Estimates for ideal, clean interfaces

When a PtIn2(111) (Fm-3m)/V3B4(110) (Immm) stack is calculated with ML-r2SCAN+rVV10, the work of separation is 2.24 J/m².
When a Ni(100) (Fm-3m)/Sn(101) (I4_1/amd) stack is calculated with ML-r2SCAN+rVV10, the work of separation is 3.18 J/m².
When a Hf2S(0001) (P6_3/mmc)/YH2(111) (Fm-3m) stack is calculated with ML-r2SCAN+rVV10, the work of separation is 2.25 J/m².
We ran ML-r2SCAN+rVV10 on Y(0001) on B-ended MgB2(0001) (aluminium diboride structure) (remark: this method has passed no lab check, and failed one on pairs that react) and found that its work of separation is 5.03 J/m².